Approximate values from a learned model.

Within ML-r²SCAN + SOC, Rb2LiAlF6 (space group Fm-3m) is found to have a conduction-band spin splitting of 0.0 meV. Within ML-r²SCAN + SOC, CsCoPtO4 (space group Imma) is found to have a conduction-band spin splitting of 0.0 meV. CsHC4Te4F2 (space group Pbcm) was studied in ML-r²SCAN + SOC, where its conduction-band spin splitting equals 0.0 meV. Within ML-r²SCAN + SOC, SrAl2Te4 (space group I422) is found to have a conduction-band spin splitting of 0.0 meV. Within ML-r²SCAN + SOC, Ga6SnH20C7N5 (space group I4_1/acd) is found to have a conduction-band spin splitting of 0.0 meV. Within ML-r²SCAN + SOC, CaGa2O4 (space group Cm) is found to have a conduction-band spin splitting of 0.0 meV. Cs2NaTaTe4 (space group I-42m) was studied in ML-r²SCAN + SOC, where its conduction-band spin splitting equals 0.1 meV. LiB3Te5 (space group R32) was studied in ML-r²SCAN + SOC, where its conduction-band spin splitting equals 7.8 meV. Within ML-r²SCAN + SOC, C14H8O2N2Br2 (space group P-1) is found to have a conduction-band spin splitting of 0.0 meV. Zn2Ge3O8 (space group C2/m) was studied in ML-r²SCAN + SOC, where its conduction-band spin splitting equals 0.0 meV. C4H6F2O6 (space group P-3m1) was studied in ML-r²SCAN + SOC, where its conduction-band spin splitting equals 0.0 meV. Sr4SbI5 (space group Pcca) was studied in ML-r²SCAN + SOC, where its conduction-band spin splitting equals 0.0 meV. Within ML-r²SCAN + SOC, NaPb2Cl5 (space group C2/c) is found to have a conduction-band spin splitting of 0.0 meV. Within ML-r²SCAN + SOC, LiBeF3 (space group C2/c) is found to have a conduction-band spin splitting of 0.0 meV. K2B12H12 (space group Fm-3) was studied in ML-r²SCAN + SOC, where its conduction-band spin splitting equals 0.0 meV. Within ML-r²SCAN + SOC, Si8H14Cl2Cu2N4Gd2 (space group P2_1/c) is found to have a conduction-band spin splitting of 0.0 meV.